Crystal; Theory; Interface energy E_int [J/m2]
Mo3Os on BeTe(110); ML-r2SCAN; 1.61